Estimates, from a fitted model

ML-estimated volume modulus [GPa]
Fe2Si3 | 177
LiZnH2BrO5 [Pca21] | 30.1
ZnGeSb2 | 57
Sr4Ta2WO12 | 119
Ba0.89La0.11Co1.89As2 | 69
Sn2BS | 60
IrTi0.1Si0.9O4 [I41/amd] | 223
K2SrF4 | 38.7
CuPbO [Ama2] | 45.3
Al0.8Co5.056Pd1.264Mo0.88 | 203
YCo2B2C | 192
CoB2O4 | 197
EuCoSi3 | 95
CNO [Pmmn] | 6.1
VNiO3 | 174
LiNa3(RhO3)2 [C2/m] | 90
Sc12Eu | 51
CdCr2Te4 | 59
AlNO6Sr2 | 126
Ce6Sc6P17 | 90
AlSnS3 [R-3] | 33.8
RuGeO3 | 198
In6Ga5As11 | 65
NbIn2C5 | 83